Surrogate-model predictions

Calculations on YSi₂(112̄0) (P6/mmm) grown on CuAlSe₂(101) (I4̄2d) with ML-estimated r2SCAN+rVV10 (remark: this method failed a lab check: work of separation) yield a work of interfacial separation of 0.85 J/m2. With ML-estimated r2SCAN+rVV10, we obtain for Au(110) (Fm3̄m) grown on V₃Sb(100) (Pm3̄n) a work of interfacial separation of 3.26 J/m2. Calculations on LaSe(100) (Fm3̄m) grown on Pd₇Se₄(010) (P2₁2₁2) with ML-estimated r2SCAN+rVV10 yield a work of interfacial separation of 2.34 J/m2. Calculations on Pd(001) on Ti-ended Ti3AlC2(0001) (312 MAX structure) with ML-estimated r2SCAN+rVV10 (remark: this method has passed no lab check, and failed one on pairs that react) yield a work of separation (WoS) of 5.76 J/m2.